Values estimated by a neural network for real and hypothetical materials

Formula  Symmetry  System  Theory  Remark  IP [eV]
GaSeBr  Pnma  (001) surface, from the bulk band edges  ML-r2SCAN+rVV10  -  6.78
(10-17)-oriented Mn15NiO32 surface  R-3m  from the bulk band edges  ML-r2SCAN+U  -  7.46
(001)-oriented Rb2CuCl4·2H2O surface  P42/mnm  from the bulk band edges  ML-DFT-HSE06  -  6.74
(001)-oriented BeNa2B2O5 surface  P21  from the bulk band edges  ML-DFT-r2SCAN  -  5.90
Li11TiBi5  Cm  (001) surface, from the bulk band edges  ML-r2SCAN+rVV10  -  3.31
InAl4Sb5  Imm2  (130) surface, from the bulk band edges  ML-DFT-HSE06  -  5.09
(11-20)-oriented Gd6TeO12 surface  R-3  from the bulk band edges  ML-DFT-r2SCAN  -  4.30
MgCd3Te4  P-43m  (100) surface, from the bulk band edges  ML-DFT-HSE06  -  5.78
(100)-oriented PoS2 surface  Pnma  from the bulk band edges  ML-DFT-HSE06  -  6.10
CaAl4O7  Ima2  (100) surface, from the bulk band edges  ML-DFT-r2SCAN  -  7.14
(01-12)-oriented Ti3Ba4O10 surface  P3121  from the bulk band edges  ML-DFT-r2SCAN  -  5.13
(010)-oriented In2ZnSiN4 surface  Pmn21  from the bulk band edges  ML-DFT-HSE06  -  5.78
(001)-oriented VAsO4 surface  Cmcm  from the bulk band edges  ML-r2SCAN+U  -  5.83
HoIO4  C2/c  (010) surface, from the bulk band edges  ML-DFT-r2SCAN  4f levels left out  6.86
(001)-oriented La2SrO4 surface  P21/c  from the bulk band edges  ML-DFT-r2SCAN  -  4.59
(111)-oriented La2Po2O7 surface  Fd-3m  from the bulk band edges  ML-DFT-r2SCAN  -  4.65